Machine-learning estimates, not calculations

- bulk hexagonal BN, Ge_B-Li_i complex: ML-estimated HSE06 stabilization energy of the pair in Ge_B(0) + Li_i(+1) → Ge_B–Li_i(+1) 0.61 eV
- ferroelectric orthorhombic HfO2, nearest-neighbor pair of a missing O atom and N at an O site: ML-estimated HSE06 binding energy at E_F = the conduction band's bottom -0.12 eV
- β-Si3N4, Li interstitial beside Al substituting for Si: surrogate HSE06 binding energy for Al_Si(-1) + Li_i(-1) → Al_Si–Li_i(-2) -0.27 eV
- SnO2 (P42/mnm), substitutional Mn on the Sn sublattice diffusing with a Sn vacancy, q = -1, rutile: estimated HSE06 hopping barrier for long-range diffusion 3.38 eV
- SiGe, ordered as zinc blende (the real alloy is random), complex of the O interstitial and the N-on-Si substitution at nearest-neighbour separation: ML-estimated HSE06 Fermi-level-dependent binding energy at mid-gap 0.68 eV
- monoclinic ZrO2, nearest-neighbor pair of a Te atom occupying an O site and Li on the Zr site: surrogate HSE06 binding energy for Li_Zr(+1) + Te_O(+4) → Li_Zr–Te_O(+5) 5.68 eV
- wurtzite AlN (P63mc), Cl on the N site next to substitutional Mn on the Al sublattice: estimated HSE06 association energy for Cl_N(0) + Mn_Al(-1) → Cl_N–Mn_Al(-1) 0.99 eV
- bixbyite In2O3 (Ia-3), Fe_In-Li_In complex: ML-estimated HSE06 (remark: shallow levels aren't counted) -1/-2 charge-state transition energy above the VBM 1.58 eV
- MgO, +1 state of B on interstitial sites, rock-salt: ML-r2SCAN activation energy for migration 1.67 eV
- 3C-GaP, vacancy of P next to interstitial C: estimated HSE06 (remark: shallow levels aren't counted) charge transition level (0/-1) below the conduction band minimum 1.05 eV
- zinc-blende InP, nearest-neighbor pair of a Ga_P substitution and arsenic on the indium site: ML-estimated HSE06 (remark: shallow levels aren't counted) (+1/0) level measured from the valence band maximum 0.43 eV
- GaSb, -4 state of the Ca_Ga–V_Ga complex, zinc-blende: surrogate HSE06 long-range migration barrier 2.18 eV
- SiC (P63mc), Cr hopping via vacancies, 4H, on C's site, paired with a vacancy of C, charge +2: ML-r2SCAN activation energy for migration 4.63 eV
- zinc-blende ZnSe, 1NN complex of F on the Se sublattice with the Cu interstitial: surrogate HSE06 binding energy for F_Se(+1) + Cu_i(+1) → F_Se–Cu_i(+2) -0.08 eV
- HfZrO4 (Pc), vacant Hf site beside Al substituting for Hf, an ordered alloy: estimated HSE06 (remark: shallow levels aren't counted) thermodynamic charge transition level (-1/-3) from the valence band 1.88 eV
- alpha-quartz SiO2, interstitial N adjacent to S occupying one O site: surrogate HSE06 binding energy for S_O(0) + N_i(0) → S_O–N_i(0) 0.66 eV